formula; functional; remark; electron barrier [eV]
Bi2Te3 monolayer contacted by Fe (100); ML-r2SCAN+rVV10 with HSE06 band edges; this method failed a lab check; -0.68